## P-3m1 PtTe2(0001)/Pmc2_1 AlInN2(100) [wurtzite (11-20)], lattice match 2
ML-r2SCAN+rVV10 with HSE06 band edges results
remark: this method failed a lab check
electron Schottky barrier: 1.23 eV

## Zr4ZnGa (I422)
ML-r2SCAN, quasi-harmonic to first order results
r2SCAN-calculated average linear thermal expansivity at T = 300 K: 9.0 ×10⁻⁶ K⁻¹